Surrogate-model predictions

Interstitial N adjacent to the Al_Hf substitutional defect in monoclinic HfO2 was studied in ML-HSE06 (remark: shallow levels aren't counted), where its (+2/+1) level measured from the valence band maximum equals 1.72 eV.